Formula, Space group, Case, Theory, Result
Mn7Au5Cr10, Amm2, (001)-oriented surface, ML-RPBE, adsorption energy of S by RPBE -1.3 eV
MoMn2Co3B3, Pmma, (001)-oriented surface, ML-RPBE, adsorption energy of CO by RPBE -1.8 eV